Q: What does ML-r2SCAN+rVV10 with HSE06 band edges give for P-3m1 PdTe2(0001) on Fd-3m C(110) (remark: this method failed a lab check)?
A: The electron barrier is 3.8 eV.

Task: estimate the ML-r2SCAN+rVV10 with HSE06 band edges result for P63/mmc Ti(0001) on R-3m KLaO2(0001) (remark: this method failed a lab check).
Answer: electron barrier 4.4 eV

Q: What does ML-r2SCAN+rVV10 with HSE06 band edges give for I41md NbP(001) on P3121 GaPO4(10-10), fit 3 (remark: this method failed a lab check)?
A: The electron barrier is 0.9 eV.

Task: estimate the ML-r2SCAN+rVV10 with HSE06 band edges result for R-3m Bi(0001) on Ia-3d Y3Al5O12(110) (remark: this method failed a lab check).
Answer: electron barrier 2.9 eV

Q: What does ML-r2SCAN+rVV10 with HSE06 band edges give for P6/mmm TaB2(10-11) on I-42d IrGaSe2(110) (remark: this method failed a lab check)?
A: The electron barrier is 0.6 eV.

Task: estimate the ML-r2SCAN+rVV10 with HSE06 band edges result for Pm-3m LaCd(100) on I41/amd NbBO4(100) (remark: this method failed a lab check).
Answer: electron barrier 0.4 eV

Q: What does ML-r2SCAN+rVV10 with HSE06 band edges give for Fm-3m Th(100) on Pna21 CdP2(100), fit 2 (remark: this method failed a lab check)?
A: The electron barrier is 0.8 eV.

Task: estimate the ML-r2SCAN+rVV10 with HSE06 band edges result for Pmmn Cu3Al(100) on Pna21 MgSiN2(100) (remark: this method failed a lab check).
Answer: electron barrier 3.1 eV

Task: estimate the ML-r2SCAN+rVV10 with HSE06 band edges result for Fm-3m LaSe(100) on Pca21 ZrO2(110) (remark: this method failed a lab check).
Answer: electron barrier 0.8 eV

Q: What does ML-r2SCAN+rVV10 with HSE06 band edges give for Pnma TiSi(001) on Fm-3m MgO(100) (remark: this method failed a lab check)?
A: The electron barrier is 2.8 eV.

Q: What does ML-r2SCAN+rVV10 with HSE06 band edges give for I4/mcm W5Si3(100) on Pmc21 AlInN2(010) [wurtzite (10-10)] (remark: this method failed a lab check)?
A: The electron barrier is 0.4 eV.

Task: estimate the ML-r2SCAN+rVV10 with HSE06 band edges result for P-62m Pd2Si(11-21) on Pnna BiNbO4(010) (remark: this method failed a lab check).
Answer: electron barrier 1.9 eV

Q: What does ML-r2SCAN+rVV10 with HSE06 band edges give for Pmmn Cu3Al(001) on P4/nmm CaHI(001) (remark: this method failed a lab check)?
A: The electron barrier is 1.4 eV.

Q: What does ML-r2SCAN+rVV10 with HSE06 band edges give for I4/mcm Ta5Si3(110) on P6322 CaTa4O11(11-20) (remark: this method failed a lab check)?
A: The electron barrier is 0.9 eV.

Q: What does ML-r2SCAN+rVV10 with HSE06 band edges give for P-6m2 TaN(10-10) on R3m InGaZnO4(11-20) (remark: this method failed a lab check)?
A: The electron barrier is 0.3 eV.

Task: estimate the ML-r2SCAN+rVV10 with HSE06 band edges result for R-3m PdCoO2(0001) on P2/c ScNbO4(010), fit 2 (remark: this method failed a lab check).
Answer: electron barrier 1.4 eV